{"formula": "C12H12CuI2O8", "sg": "P-1", "xc": "ML-DFT-HSE06", "predicted E_gap [eV]": 3.31}
{"formula": "Pr6N3S4Br", "sg": "Pnma", "xc": "ML-DFT-HSE06", "remark": "4f levels left out", "predicted E_gap [eV]": 2.08}
{"formula": "SrMg2SnH2", "sg": "Cmcm", "xc": "ML-DFT-HSE06", "predicted E_gap [eV]": 0.70}
{"formula": "Cr2Sn3P2Se12", "sg": "P4/mmm, No. 123", "xc": "ML-DFT-HSE06", "predicted E_gap [eV]": 0.00}
{"formula": "BaGa2Se4", "sg": "P1, No. 1", "xc": "ML-HSE06 with spin-orbit coupling", "predicted E_gap [eV]": 2.87}
{"formula": "K12Pa3PSe12S4", "sg": "Cmmm", "xc": "ML-DFT-HSE06", "predicted E_gap [eV]": 2.00}
{"formula": "BaMnCuAgS4", "sg": "I222, No. 23", "xc": "ML-DFT-HSE06", "predicted E_gap [eV]": 0.00}
{"formula": "Cr12SnGe2N6O3", "sg": "P-31m, No. 162", "xc": "ML-DFT-HSE06", "predicted E_gap [eV]": 0.00}
{"formula": "Mn3V(PO4)4", "sg": "Pm, No. 6", "xc": "ML-DFT-HSE06", "predicted E_gap [eV]": 1.72}
{"formula": "ZnH2", "sg": "P-1, No. 2", "xc": "ML-DFT-HSE06", "predicted E_gap [eV]": 3.77}
{"formula": "In2GeTe2Se2", "sg": "Cmc21, No. 36", "xc": "ML-DD-RSH-CAM with spin-orbit coupling", "predicted E_gap [eV]": 1.23}
{"formula": "Li3Sc3Si2NiAgPt2", "sg": "Amm2, No. 38", "xc": "ML-DFT-HSE06", "predicted E_gap [eV]": 0.00}
{"formula": "CaMg2Cu9", "sg": "R-3m, No. 166", "xc": "ML-DFT-HSE06", "predicted E_gap [eV]": 0.00}
{"formula": "BaCaIr3O8", "sg": "C2/m, No. 12", "xc": "ML-DFT-HSE06", "predicted E_gap [eV]": 0.24}
{"formula": "CuMgInTe3", "sg": "Cm, No. 8", "xc": "ML-DFT-HSE06", "predicted E_gap [eV]": 1.38}
{"formula": "KAc2PS2", "sg": "P-3m1, No. 164", "xc": "ML-DFT-HSE06", "predicted E_gap [eV]": 1.81}
{"formula": "AuCuMoO4(OF)", "sg": "Pnma", "xc": "ML-DFT-HSE06", "predicted E_gap [eV]": 3.23}
{"formula": "Zn2Si2O7", "sg": "C2, No. 5", "xc": "ML-G0W0 with spin-orbit coupling", "predicted E_gap [eV]": 6.49}
{"formula": "BaZn2F6", "sg": "P-31m, No. 162", "xc": "ML-DFT-HSE06", "predicted E_gap [eV]": 7.06}
{"formula": "Ac8Si4Sn5Ge5", "sg": "P2/m", "xc": "ML-DFT-HSE06", "predicted E_gap [eV]": 0.00}
{"formula": "K2TlNpO6", "sg": "I4/mmm, No. 139", "xc": "ML-DFT-HSE06", "predicted E_gap [eV]": 2.77}
{"formula": "BiRhIrO6", "sg": "P42nm", "xc": "ML-DFT-HSE06", "predicted E_gap [eV]": 0.03}
{"formula": "RbNaRuF6", "sg": "P312", "xc": "ML-DFT-HSE06", "predicted E_gap [eV]": 2.49}
{"formula": "LaTiSbO6", "sg": "P2/m, No. 10", "xc": "ML-DFT-HSE06", "predicted E_gap [eV]": 4.45}